ML-r2SCAN meta-GGA predicts that Nb3Te3Se [P63/m] has a C11 of 105 GPa.